Neural-network predictions for possibly hypothetical materials (not calculations):

- RbScIn2Br6 (R-3): ML-r2SCAN+rVV10 m* of holes parallel to the (001) plane 2.8 m_0